Every entry in this file is a machine-learned estimate of what the listed functional would return, not a calculated or measured result. Some random noise has been added.

The solute segregation energy (energy with the dopant at its preferred interface site less that with it in the semiconductor) that ML-predicted r2SCAN assigns to the titanium interstitial where YAs meets Si (001) (remark: an idealized interface) is -1.1 eV.
This section concerns the silver interstitial at an interface site in the ZrSi2/Ge (001) stack (remark: an idealized interface), whose segregation energy per atom (most stable interface position minus a position inside the semiconductor) in ML-predicted r2SCAN is -1.99 eV.
ML-predicted r2SCAN predicts the interfacial segregation energy (energy at the preferred interface site, taking the semiconductor interior as zero) for one arsenic atom in place of a host Si atom placed at the a-Si0.9Ge0.1O2-on-Si (001) interface (remark: an idealized interface; a learned potential made the glass) to be -0.3 eV.
The segregation energy (best interface site versus semiconductor bulk, negative values favour pile-up) obtained with ML-predicted r2SCAN for RhGa on Si (001) with a substitutional bismuth atom at the interface (remark: an idealized interface) is -1.3 eV.
Applied to sulfur on the Si sublattice at the interface of W on Si (110) (remark: an idealized interface), ML-predicted r2SCAN gives the bulk-to-interface transfer energy (dopant energy at the best interface site minus that in the semiconductor) as about -2.61 eV.
Evaluating the dopant segregation energy (best interface site relative to the semiconductor interior, negative if the interface is preferred) for an interstitial vanadium atom at the junction of ZrSi (FeB type) and Si (110) (remark: an idealized interface) with ML-predicted r2SCAN gives about -2.6 eV.
Turning to the ZrGe2/Ge (110) heterointerface hosting one palladium atom in an interstitial position (remark: an idealized interface), the ML-predicted r2SCAN segregation energy (best interface site versus semiconductor bulk, negative values favour pile-up) amounts to -1.7 eV.
